Machine-learning estimates, not calculations

Crystal	Space group	Case	Theory	Result
4H-SiC	P63mc	As on C's site next to In on C's site	surrogate HSE06	binding energy E_b for As_{C}⁺¹ + In_{C}⁻¹ -> (As_{C}–In_{C})⁰ (positive if bound) 0.24 eV
alpha-aluminium oxide	R-3c, No. 167	Sn_{Al}-N_{i} complex	surrogate HSE06	binding energy E_b for Sn_{Al}⁺¹ + N_{i}⁰ -> (Sn_{Al}–N_{i})⁺¹ (positive if bound) 0.14 eV
monoclinic zirconium oxide	-	Cu_{Zr}-V_{O} complex	surrogate HSE06	binding energy E_b for Cu_{Zr}⁰ + V_{O}⁺² -> (Cu_{Zr}–V_{O})⁺² (positive if bound) 1.21 eV
diamond cubic elemental silicon	Fd-3m, No. 227	O_{Si}-Li_{i} complex	ML-estimated HSE06	binding energy E_b for E_F at midgap (positive if bound) 0.88 eV
hexagonal gallium mononitride	-	C_{Ga}-Li_{i} complex	surrogate HSE06	binding energy E_b for E_F at midgap (positive if bound) 0.32 eV
HfO2	Pca21	In on Hf's site next to interstitial Ni	surrogate HSE06	binding energy E_b for In_{Hf}⁻¹ + Ni_{i}⁺² -> (In_{Hf}–Ni_{i})⁺¹ (positive if bound) 0.67 eV
c-indium sesquioxide	-	N_{O}-Se_{O} complex	ML-estimated HSE06	binding energy E_b for N_{O}⁺¹ + Se_{O}⁰ -> (N_{O}–Se_{O})⁺¹ (positive if bound) 1.21 eV
monoclinic indium gallium zinc oxide	P2/m, No. 10	Ba_{Zn}-Te_{O} complex, long-range-ordered alloy	ML-HSE06	binding energy E_b for Ba_{Zn}⁰ + Te_{O}⁺⁴ -> (Ba_{Zn}–Te_{O})⁺⁴ (positive if bound) 1.06 eV
wurtzite aluminium nitride	P63mc, No. 186	Ti_{Al}-Na_{i} complex	ML-estimated HSE06	binding energy E_b for E_F at the CBM (positive if bound) 1.11 eV
zincblende gallium monoarsenide	-	V_{Ga}-F_{i} complex	ML-predicted HSE06	binding energy E_b for V_{Ga}⁻² + F_{i}⁻¹ -> (V_{Ga}–F_{i})⁻³ (positive if bound) 0.14 eV